Calculated results with some random noise added

baddeleyite-type HfO2, fluorine at the oxygen position complexed with indium at the hafnium position by approximate HSE06 hybrid DFT -> binding energy (positive if they attract) (F_O(+1) + In_Hf(0) → F_O–In_Hf(+1)) -0.02 eV
diamond cubic Si in Fd-3m, Au on Si's site next to Ge on Si's site by approximate HSE06 hybrid DFT -> binding energy (positive if they attract) (Au_Si(-1) + Ge_Si(0) → Au_Si–Ge_Si(-1)) -0.27 eV